Estimated by a model fitted to DFT

crystal & theory & work of separation [J/m²] \\
\hline
NbSb2(10-1)/tetragonal MoO2(001) & estimated r2SCAN+rVV10 & 1.07 \\
YGe(001)/MgAu(110) & estimated r2SCAN+rVV10 & 1.6 \\